Approximate values: calculated results with some random noise added.

In approximate r²SCAN+rVV10, the work per unit area to separate the interface into two free surfaces associated with orthorhombic CdP₂(100) on top of orthorhombic TlF(100) is about 0.05 J/m2.
[approximate hybrid DFT (HSE06)] The impurity segregation energy (interface minus bulk In₀.₅Al₀.₅P) for B replacing Al, Ga or In at the interface of In₀.₅Al₀.₅P grown on (001) In₀.₅Ga₀.₅P (1.55×10¹⁴ per cm²) is -0.06 eV.
With exchange and correlation described by approximate DFT (r2SCAN), the binding energy Eb (positive means attraction) for (Ge_C-S_C)²⁺ from Ge_C⁰ + S_C²⁺ for the sulfur–germanium complex (S_C–Ge_C) in carbon (Fd3̄m) is -1.11 eV.
The short answer is that the approximate r²SCAN+rVV10 work per unit area to separate the interface into two free surfaces for trigonal BaMg₂Sb₂(101̄1) on top of orthorhombic Te₂SO₇(010) is about 0.5 J/m2.
The segregation energy E_seg from the bulk for Si₀.₅Ge₀.₅ contacted by amorphous Ti₀.₅₀(Si,Ge)0.50 (sample 3) with Sb in place of Ge at site 3 of plane 4 (neighboring atoms: 3 Ge, 1 Si), according to approximate r²SCAN (VASP, relaxed, spin orbit: False), is -0.67 eV.
The valence band discontinuity ΔEv (positive if higher in CaHf₀.₅Sn₀.₅O₃) obtained with approximate dielectric-dependent hybrid + spin-orbit coupling for CaHfₓSn₁₋ₓO₃ (x = 0.5)/LaGaO₃, strained to SrTiO₃ (001) is -0.5 eV.
According to approximate r²SCAN+rVV10 with HSE06 band edges, the valence band discontinuity ΔEv (positive if higher in MoSTe) for a vertical PtTeSe/MoSTe heterostructure of monolayers (remark: unreliable, as it has next to no gap; this method failed a lab check: barrier for holes) equals about 0.87 eV.
Question: For a Σ5(210) grain boundary in molybdenum with oxygen segregated to interstitial site 1, what is the ΔE_seg per defect in approximate DFT (r2SCAN)? Answer: -3.07 eV.
Here the binding energy Eb (positive means attraction) for Fermi level at the conduction band minimum for the titanium–selenium complex (Ti_Mo–Se_S) in 2H-molybdenum(IV) sulfide (P6₃/mmc) is given by approximate hybrid DFT (HSE06) as about -0.1 eV.
For crystalline Ti3MoN4 on amorphous ZrO2 with 2 O/nm² between them (remark: a learned potential made the glass), the approximate DFT (r2SCAN) work of separation W_sep without relaxation is 3.7 J/m2.
The approximate hybrid DFT (HSE06) value of the binding energy Eb (positive means attraction) for neutral defects for the zirconium–scandium complex (Zr_Al–Sc_Al) in wurtzite aluminum nitride is -0.4 eV.
For reference, the approximate r²SCAN+rVV10 with HSE06 band edges conduction band discontinuity ΔEc (positive if higher in Sn₂S₃) for orthorhombic Sn₂S₃(001) on monoclinic CaAl₄O₇(100) is about -1.66 eV.
Q: What is the approximate hybrid DFT (HSE06) metastable charge-state transition level (4+/3+) under the CBM for N on O's site next to P on Si's site in HfSiO4 (I41/amd)? A: about 6.9 eV.
